| Compound | Space group | Functional | Inverse volume compressibility [GPa] |
|---|---|---|---|
| Gd2TiO5 | Pnma | ML-r²SCAN | 141 |
| AlGa2La6Sn4Zn | No. 123 | ML-r²SCAN | 56 |
| Au2CeMgPtSb | No. 139 | ML-r²SCAN | 96 |
| Co3CrS4 | No. 215 | ML-r²SCAN | 41 |
| BaBiIrO6 | C2 | ML-r²SCAN | 67 |
| PtAuTeO6 | C2/c | ML-r²SCAN | 106 |
| Al2HfMg9 | No. 123 | ML-r²SCAN | 51 |
| LaSrZn3 | No. 63 | ML-r²SCAN | 39 |
| BiO6Pu2Sr | No. 8 | ML-r2SCAN+U | 113 |
| Sr2CaAg | P4mm | ML-r²SCAN | 20 |
| Gd2MgO4 | No. 194 | ML-r²SCAN | 132 |
| HfRh3Si3Sr2 | No. 38 | ML-r²SCAN | 90 |
| Bi3InSr3 | No. 64 | ML-r2SCAN+rVV10 | 32 |
| Mn4Nb5RhRuV2 | No. 139 | ML-r²SCAN | 166 |
| Au7B7Ba14N14U4 | No. 59 | ML-r2SCAN+rVV10 | 59 |
| GaGeMo | No. 153 | ML-r²SCAN | 175 |